Predictions of a model fitted to DFT for materials that may not exist (not simulated directly)

When iridium in platinum at 850 K is calculated with ML-DFT-r2SCAN, the free energy of grain boundary segregation is 0.1 eV.
When Al2FeRu3 (No. 123) is calculated with ML-DFT-r2SCAN, the bulk modulus B0 is 231 GPa.
We ran ML-DFT-r2SCAN on BCV2 (No. 194) and found that its ΔEf is -0.7 eV/atom.
We ran an ML model of a dielectric-dependent hybrid + spin-orbit coupling on BaHf0.75Ti0.25O3/KTaO3 on SrTiO3(001) (remark: this method failed a lab check) and found that its conduction band step from BaHf0.75Ti0.25O3 to KTaO3 is -0.8 eV.
We ran ML-r²SCAN+rVV10 with HSE06 band edges on Cd(0001) on BaO-ended BaSnO3(001) (cubic perovskite structure) and found that its n-type barrier height is -0.1 eV.
We ran ML-r²SCAN+rVV10 with HSE06 band edges on cubic Ir(111)/orthorhombic BeSiN2(100) (remark: this method failed a lab check) and found that its n-type barrier height is 3.9 eV.
When an a-Sn0.9Ta0.1O2.05 gate dielectric on 1L-WS2 is calculated with ML-r²SCAN with hybrid band edges (remark: a learned potential made the glass; this method failed a lab check), the conduction band step from WS2 to Sn0.9Ta0.1O2.05 is -1.5 eV.
When amorphous (ZrO2)0.798(HfO2)0.138(Al2O3)0.064 is calculated with ML-DFT-r2SCAN (remark: a learned potential made the glass), the dielectric constant κ (static) is 22.
When the BaWO4(101) (scheelite structure)/Os(0001) interface is calculated with ML-r²SCAN+rVV10 with HSE06 band edges, the n-type barrier height is 2.5 eV.
When P21 Te2O5(001) on R-3m RbLuS2(10-14) is calculated with ML-r²SCAN+rVV10 with HSE06 band edges, the valence band step from RbLuS2 to Te2O5 is -2.5 eV.
When a-SiO2/a-HfO2 (oxide layer: 50% Be + 50% Yb, 3.6×10¹⁴ cations/cm²) is calculated with ML-DFT-r2SCAN (remark: a learned potential made the glass; this method failed a lab check; the HfO2 is largely crystalline), the ΔVt is -0.14 V.
When PtSn2 on 6H-SiC(000-1) is calculated with ML-r²SCAN with HSE06 band edges (remark: this method failed a lab check), the n-type barrier height is 1.1 eV.
We ran ML-DFT-r2SCAN on As2In5Pd3Sc8(1 1 0) surface (No. 65) and found that its electron work function is 3.7 eV.
We ran ML-DFT-r2SCAN on Au2Nb3 (No. 139) and found that its predicted energy band gap is 0.0 eV.
When 2L-TeSe2I2 (SG 12) is calculated with ML-r²SCAN+rVV10 (remark: this method failed a lab check), the W_sep is 0.25 J m-2.
We ran ML-r²SCAN+rVV10 on 1L-α-In2Se3 (tetrahedral In down)/Ti3C2Cl2 and found that its unrelaxed separation energy per unit area is 0.2 J m-2.
We ran ML-DFT-r2SCAN on BaCCo (No. 123) and found that its bulk modulus B0 is 64 GPa.
We ran an ML model of a dielectric-dependent hybrid + spin-orbit coupling on SrSnO3/Ba0.5Pb0.5ZrO3 on KTaO3(001) (remark: this method failed a lab check) and found that its conduction band step from SrSnO3 to Ba0.5Pb0.5ZrO3 is 0.8 eV.
We ran ML-DFT-r2SCAN on a dilute solid solution of ruthenium in Sn (No. 227) and found that its impurity solution energy relative to its pure element is 2.1 eV.
We ran ML-r²SCAN+rVV10 on hexagonal VP(10-10) on top of cubic PbS(100) (remark: this method failed a lab check) and found that its ideal work of separation is 0.6 J m-2.
We ran ML-r²SCAN+rVV10 on rock-salt LiF(100) on top of rhombohedral Bi2Te3(0001) (remark: this method failed a lab check) and found that its ideal work of separation is 0.2 J m-2.
We ran ML-evGW0 on Au5BiLaPS5 (No. 1) and found that its predicted energy band gap is 1.6 eV.
When the ZnGa2O4(001) (spinel structure)/Ag(001) interface is calculated with ML-r²SCAN+rVV10 (remark: this method failed a lab check), the ideal work of separation is 1.0 J m-2.
When amorphous Si0.58Al0.42O1.28N0.34 is calculated with ML-DFT-r2SCAN (remark: a learned potential made the glass), the predicted energy gap including band tails is 3.8 eV.
We ran ML-DFT-r2SCAN on amorphous Ti54In12Ge5Se29 (remark: a learned potential made the glass) and found that its dielectric constant κ (static) is 19.
When Ba2GaNdO5 (No. 4) is calculated with ML-DFT-r2SCAN, the effective mass of holes is 6 m_e.
When largely disordered LuW on amorphous HfSiO4 is calculated with ML-DFT-r2SCAN (remark: a learned potential made the glass), the unrelaxed interfacial separation energy per unit area is 3.6 J m-2.
We ran ML-HSE06 + spin-orbit coupling on the InP0.9375As0.0625/InP heterojunction, strained to In0.555Ga0.445As (001) (remark: this method failed a lab check) and found that its conduction band step from InAs0.0625P0.9375 to InP is 0.0 eV.
We ran ML-r²SCAN+rVV10 with HSE06 band edges on 1L-PbI2/Cu(110) (remark: this method failed a lab check) and found that its n-type barrier height is -0.2 eV.
When B8C24Hf11Nb18Ni4 (No. 162) is calculated with ML-DFT-r2SCAN, the bulk modulus B0 is 261 GPa.
We ran ML-DFT-r2SCAN on the interface between Pt5Ga3 and ZnO(10-10) and found that its interface energy per unit area is 0.8 J m-2.
We ran ML-DFT-r2SCAN on BaGeI4 (No. 10) and found that its ε_elec from r2SCAN is 4.9.